Machine-learning estimates, not calculations

ML-predicted r²SCAN+rVV10 run on AgMg(110) on C-ended Ti3AlC(001) (antiperovskite structure) (remark: this method has passed no lab check, and failed one on pairs that react) finished: work of separation = 2.02 J/m²
ML-predicted r²SCAN+rVV10 run on P4/mmm MnAl(001) on I41/amd MoB(001) finished: work of separation = 4.6 J/m²
ML-predicted r²SCAN+rVV10 run on Pbam Y4C5(110) on P63mc CuI(11-20) (remark: this method failed a lab check: work of separation) finished: work of separation = 1 J/m²
ML-predicted r²SCAN+rVV10 run on rutile IrO2 (110)/cubic CoSi (100) finished: work of separation = 2.85 J/m²
ML-predicted r²SCAN+rVV10 run on cubic Si (100)/tetragonal Rb2HgO2 (001) finished: work of separation = 0.29 J/m²
ML-predicted r²SCAN+rVV10 run on Pnma MgB4(001) on I4/mmm BaO2(110) finished: work of separation = 0.83 J/m²
ML-predicted r²SCAN+rVV10 run on tetragonal FeNi (001)/tetragonal SmSF (001) (remark: this method failed a lab check: work of separation) finished: work of separation = 2.04 J/m²
ML-predicted r²SCAN+rVV10 run on hexagonal TaB2 (0001)/hexagonal MgB2 (10-10) finished: work of separation = 5.55 J/m²
ML-predicted r²SCAN+rVV10 run on orthorhombic TiSi (001)/orthorhombic AlGaN2 (100) [wurtzite (11-20)] (remark: this method failed a lab check: work of separation) finished: work of separation = 1.69 J/m²
ML-predicted r²SCAN+rVV10 run on Fddd TiGe2(111) on Pnma CuSbS2(001) (remark: this method failed a lab check: work of separation) finished: work of separation = 0.65 J/m²
ML-predicted r²SCAN+rVV10 run on P63/mmc Be(0001) on P312 SrGeTeO6(0001) (remark: this method failed a lab check: work of separation) finished: work of separation = 0.45 J/m²
ML-predicted r²SCAN+rVV10 run on P63/mmc Mg(0001) on P-3m1 Ni2In3(10-10) finished: work of separation = 2.02 J/m²